Estimates, from a fitted model

Table. ML-estimated Debye temperature [K].
SbTe = 170
K3Tb6CrSe12 = 200
GaIr2Zr (Fm-3m) = 310
Zn2Li5O6 = 600
Ta0.9N0.1 = 270
cesium calcium iodide = 120
Cd0.02S2TaZn0.98 (P63/mmc) = 280
Ce3As4Pt3 (I-43d) = 250
Ce3Ga2 = 190
InPd2Sm2 (P4/mbm) = 220
Zn2Yb3Cu2 = 200
Au3Zr = 220
Mn2.66Rh4.95Fe0.05B2 = 360
Nb0.62Mo0.38B2 (P6/mmm) = 810
V0.8Ta0.2 = 310
CI3 = 110
ZnMgTl = 190
Zn2Mn3As2O2 (I4/mmm) = 280
Ga2InNdO6 = 440
In2Sr3P4 = 280
Sn6Ta6Y = 320
PrFePt3 = 230
Pb0.6Ti0.4O2 (P42/mnm) = 420
Sn0.9In0.1Te = 190
CoSr2SbO6 = 430
FeSb2Se4 = 180
Zn5Yb = 300
Sb4MgTe3 = 190
Ca4SiP4 = 400
EuPd2Si1.64Ge0.36 = 260
YHfNb = 210
Mn4Fe2Sn3F24 = 320